* Ni3Mn7Li8TeO24 (P1): ML-r²SCAN+U formation energy -1.88 eV atom⁻¹
* Ga10In3Sb3P10 (P-1): ML-DFT-r2SCAN K_0 72 GPa
* Ba4Hf7Np2Sn2S21 (R-3m): ML-r²SCAN+rVV10 unscreened plasma frequency 1.28 eV
* P63/mmc WS2(0001) on I-42m Cu2ZnSiTe4(001): ML-r²SCAN+rVV10 with HSE06 band edges valence band offset of WS2 with respect to Cu2ZnSiTe4 -0.87 eV